Estimates, from a fitted model

For each compound: ML-estimated dielectric constant; ML-estimated volume per atom [Å³]; ML-estimated melting point [K]; ML-estimated Debye temperature [kelvins]; ML-estimated Hill shear modulus [GPa]
BaBeGeO$_4$ 8.9 13.72 1900 428 49
P4/nbm Li$_2$CaP$_4$O$_{12}$ 6.8 11.72 1100 519 35
PrTa$_5$O$_{14}$ 43.0 12.47 1900 331 46
Sr$_4$LaH$_6$N$_5$O$_{18}$ 7.2 12.05 880 311 16
Cmc2$_1$ SrZn$_2$Ge$_2$O$_7$ 9.4 13.99 1500 355 31
Pbam AlMg$_2$BO$_5$ 8.3 9.08 1800 819 100
Se2O5F2 5.2 15.11 310 211 9
SrBrI 8.9 35.2 940 156 12
Li$_2$SrP$_4$O$_{12}$ 6.8 12.05 1100 476 33
Pnma EuEr$_2$S$_4$ 14.4 23.6 1900 267 36
Sm$_{0.86}$VBi$_{0.14}$O$_4$ 14.9 14.17 1800 384 44
Pnma FeNiAsO$_5$ 10.3 11.39 1400 483 55
Fm-3m Ba2Sm0.018La0.018NbInO6.054 30.8 14.32 2300 451 80
Cr$_3$Ag$_2$Se$_3$O$_{16}$ 9.4 12.87 890 330 27
SrGaBiO$_4$ 17.4 15.76 1400 308 36
CaCo$_{0.23}$Fe$_{0.69}$Ga$_{0.16}$Si$_{1.92}$O$_6$ 8.8 11.41 1600 565 58